Machine-learning estimates, not calculations

With ML-estimated r2SCAN+rVV10, we obtain for a CuZn(110) coating on Mo5Si3(101) (remark: this method has passed no lab check, and failed one on pairs that react) a work of separation of 3.1 J/m².
Calculations on body-centered cubic Mo(100) deposited on tetragonal Nb5Se4(110) with ML-estimated r2SCAN+rVV10 yield a work of separation of 2.6 J/m².
Calculations on a Ti(0001) coating on KTaO3(110) with ML-estimated r2SCAN+rVV10 (remark: this method failed a lab check: a work of adhesion's change between two substrates) yield a work of separation of 2.4 J/m².
With ML-estimated r2SCAN+rVV10, we obtain for monoclinic Ni3Sn4(100) deposited on hexagonal Ti2GaC(0001) a work of separation of 3.8 J/m².
Calculations on cubic SrCl2(111) deposited on cubic CeO2(111) with ML-estimated r2SCAN+rVV10 yield a work of separation of 0.4 J/m².
With ML-estimated r2SCAN+rVV10, we obtain for hexagonal Tm(0001) deposited on cubic CsAu(110) (remark: this method failed a lab check: work of separation) a work of separation of 1.4 J/m².
Calculations on cubic TiN(100) deposited on rhombohedral KPrS2(10-14) with ML-estimated r2SCAN+rVV10 (remark: this method failed a lab check: work of separation) yield a work of separation of 0.6 J/m².
Calculations on rhombohedral CaCN2(01-12) deposited on cubic LiBr(100) with ML-estimated r2SCAN+rVV10 yield a work of separation of 0.4 J/m².